Properties predicted by machine learning for known or invented materials (not simulated directly):

Calculations on a film of Al (100) on Nb2O5 (100) with ML-r²SCAN+rVV10 (remark: this method failed a lab check) yield a work of separation of 1.40 J/m².

Calculations on a film of LaP (100) on AlInAs2 (100) [zincblende (110)] with ML-r²SCAN+rVV10 (remark: this method failed a lab check) yield a work of separation of 0.74 J/m².

With ML-r²SCAN+rVV10, we obtain for a film of TiNiSn (110) on HfSiO4 (100) (remark: this method failed a lab check) a work of separation of 1.65 J/m².

With ML-r²SCAN+rVV10, we obtain for a film of Pt (100) on CoSi2 (111) (remark: this method failed a lab check) a work of separation of 4.71 J/m².